Machine-learning estimates, not calculations

When the chlorine–manganese complex (Cl_C–Mn_i) in 4H-silicon carbide (space group No. 186) is calculated with ML-predicted HSE, the association energy (energy cost of separating the pair) for p-type limit, E_F = E_v is -2.62 eV.
We ran ML-predicted HSE on the gallium–tungsten complex (GaO–WAl) in corundum (aluminum oxide) and found that its association energy (energy cost of separating the pair) for (Ga_O–W_Al)^+ formed from Ga_O^0 + W_Al^+ is 2.39 eV.
We ran ML-estimated HSE on the molybdenum–vacancy complex (MoZn–VZn) in wurtzite zinc oxide and found that its association energy (energy cost of separating the pair) for (Mo_Zn–V_Zn)^+ formed from Mo_Zn^2+ + V_Zn^- is 2.56 eV.
We ran surrogate HSE on the carbon–rhenium complex (CO–ReHf) in baddeleyite-type hafnia and found that its association energy (energy cost of separating the pair) for neutral pair from neutral constituents is 3.14 eV.
When the zinc–manganese complex (Zn_Sc–Mn_i) in C-type scandia is calculated with ML-predicted HSE, the association energy (energy cost of separating the pair) for n-type limit, E_F = E_c is 0.32 eV.
When the cadmium–tantalum complex (CdGa–TaIn) in IGZO (InGaZnO4) (space group No. 10) (an ordered alloy) is calculated with ML-predicted HSE, the association energy (energy cost of separating the pair) for neutral pair from neutral constituents is 3.09 eV.
When the carbon–chlorine complex (C_i–Cl_i) in zinc-blende indium phosphide is calculated with ML-HSE, the association energy (energy cost of separating the pair) for E_F = E_v + E_g/2 is 1.28 eV.
We ran estimated HSE on the carbon–germanium complex (CHf–GeHf) in hafnium silicate (HfSiO4) (space group No. 141) and found that its association energy (energy cost of separating the pair) for (C_Hf–Ge_Hf)^6- formed from C_Hf^4- + Ge_Hf^2- is -0.9 eV.